Surrogate-model predictions

Calculations on the As_Ge-Cr_i complex in SiGe, ordered as zinc blende (the real alloy is random) with surrogate HSE06 yield an energy gain upon As_Ge(+1) + Cr_i(0) + e⁻ → As_Ge–Cr_i(0) of 0.33 eV.